Estimates from a network trained on simulations for possibly hypothetical materials (not simulated directly)

ZrMnFeP2 (space group I-4m2), (103) facet
functional: ML-BEEF-vdW, on RPBE's structures
E_ads(N) from BEEF-vdW: -0.75 eV

Zr4GaC3 (space group P63/mmc)
functional: ML-r2SCAN, from the Fermi surface
average plasma frequency: 3.30 eV

BaGe2O5 (space group Cmce), K_Ba
functional: ML-DD-RSH-CAM
remark: further charges may be stable
acceptor ionization energy (0/-): 1.86 eV

Ru (space group P63/mmc), Nb at infinite dilution
functional: ML-DFT-r2SCAN
heat of solution ΔH_sol from the pure element: -0.55 eV

crystalline BeC on amorphous HfO2
functional: ML-DFT-r2SCAN
remark: a learned potential made the glass; this method failed a lab check
metal gate effective work function: 3.85 eV

Ag2BeZn3Ga2Se8 (space group P1)
functional: ML-DD-r2SCANH with spin-orbit coupling
estimated energy gap: 2.48 eV

Sn (space group I41/amd), dilute Ti solute
functional: ML-DFT-r2SCAN
heat of solution ΔH_sol from the pure element: 0.63 eV

Ba2NaLiH6 (space group Pm)
functional: ML-DFT-r2SCAN
E_f: -0.50 eV/atom